Estimates, from a fitted model

Table. ML-estimated lattice thermal conductivity [W/(m K)].
ZrGe(PdSb)2 = 2.12
Nd3Sn13Pt4 = 1.74
TaCoGe = 13.6
BaGeS2 = 1.08
Ba5Al2Sb6 = 0.79
Pr0.637Ce0.273Fe4Sb11.97 = 1.22
Lu0.8Ce0.2Zn4 (I4/m, No. 87) = 2.43
PSnSe = 1.83
Rb3AsS4 = 0.61
Co22.33Sn0.67B6 = 4.36
Na10Si6Sb3 = 1.08
Ti0.867Fe0.963Ni0.5Sb = 3.43
Sn2Sb2Te5 (P-3m1, No. 164) = 0.53
Pt0.9Pd0.1Sb2 = 5.7
BeSnSb2 = 9.8
ErIrSb = 3.18
Re3SiSe3O5 = 8.8
K2BiInSe4 = 0.75
Cs2BeSiS4 = 1.12
Pt0.99Rh0.01As2 = 19.0
I-42d InTe2Ni = 2.37
CsCd4Al5Se12 = 1.65
YRuSb = 4.54
MgTi(FeSb)2 = 3.72
Co2.95Ga0.5Ge0.5 = 8.4
CeLi4Sn8 = 1.27
Ag0.87InZn0.13Se2 = 0.447